Q: What does ML-r2SCAN give for the HfSiO4/MoNi interface, with 7 interfacial O atoms per nm² (remark: a learned potential made the glass)?
A: The unrelaxed work of separation is 1.4 J/m².